Estimates, from a fitted model

Columns: ML-estimated band gap [electron volts]; ML-estimated melting point [kelvin]; ML-estimated bulk modulus [gigapascals]; ML-estimated room-temperature thermal conductivity [W m⁻¹ K⁻¹]
Ag5.2Ba6Sn1.8S16 2.0 1223 43.8 0.55
AgCdAs 0.16 979 71 1.2
MgSeS2 2.1 833 34.1 2.3
Ge1.03S0.95H0.05 1.7 796 31.9 1.8
Cs2AgBiBr5.8I0.2 2.2 814 23.3 0.33
SmEuAgSe3 1.7 1464 50.0 1.0
Cu0.32Bi2Te2.7Se0.3 0.31 836 34.7 0.8
BaCAs0.3N1.7 2.9 1237 47.5 1.8